Estimates, from a fitted model

# ML-estimated refractive index; ML-estimated rigidity modulus [GPa]; ML-estimated atomic volume [Å³ per atom]; ML-estimated fundamental band gap [eV]; ML-estimated Debye temperature [kelvin]
RuClO5 | 2.27, 14.7, 14.9, 1.94, 253
NaPr0.8Tm0.2O2 | 1.89, 48.6, 14.9, 4.83, 392
Co12B2Te3O24 | 2.05, 55, 10.6, 2.45, 457
Na0.96K0.04Cl [Fm-3m, #225] | 1.53, 14.2, 23, 8.37, 309
Cu2SiP2H10O14 [P21/c, #14] | 1.60, 28.3, 9.0, 3.68, 481
KMg4SbO7 | 1.74, 72, 11.4, 5.01, 590
ordered Ba0.5Ca0.5GeO3 | 1.78, 43.4, 14.6, 4.75, 397
PdPb0.752Mn0.188O2 | 3.07, 32.2, 14.0, 1.20, 239
BBrF6 | 1.45, 7.0, 14.5, 4.09, 197
CaTa2P2O11 | 1.85, 57, 13.4, 4.23, 460
Ce3ZnH6C5 | 2.66, 31.3, 11.9, 1.50, 353
SrCdO2 | 2.10, 54, 14.7, 3.00, 383
titanium(IV) nitride | 3.66, 153, 9.6, 0.89, 768
vanadium pentasulfide | 3.18, 24.9, 18.3, 0.79, 326
Rb2Ca2Ni3Se6O24 | 1.68, 25.2, 14.7, 3.74, 331
Cs2FeV2O6Cl2 [Cm, #8] | 1.89, 14.6, 20, 1.72, 238
Pb0.4Cd0.6F2 | 1.65, 27.0, 14.8, 5.98, 266
Ca3Ga2As4 | 3.31, 31.9, 24, 1.19, 293
samarium pyrogermanate [Pnma, #62] | 1.90, 60, 13.2, 4.91, 449
CaZnTeO6 | 1.84, 50, 12.5, 3.75, 430
Sn0.9Ga0.1O2 | 2.02, 98, 11.6, 3.92, 541
Pr2TeIr2O10 | 1.98, 53, 13.1, 0.73, 364
BaCd(CO3)2 | 1.71, 26.4, 13.3, 4.97, 331
H4PdNF3 | 1.61, 14.2, 9.4, 2.92, 318
sodium hexafluoroplatinate | 1.50, 17.1, 13.0, 3.20, 271
O2H8SCl6 | 1.59, 4.53, 15.4, 5.35, 207
Na2Ti0.16V0.84F6 | 1.42, 19.2, 13.4, 2.84, 361
MnLi4(ClO)2 | 1.72, 33.3, 12.9, 4.94, 459
Li3Co2As3O12 | 1.84, 51, 10.8, 2.84, 512
Na3InB8O15 | 1.57, 29.6, 11.0, 4.33, 476
FeH4NF3 | 1.48, 19.0, 9.0, 3.98, 405
AsGa0.9In0.1 | 3.44, 43.2, 23, 1.26, 326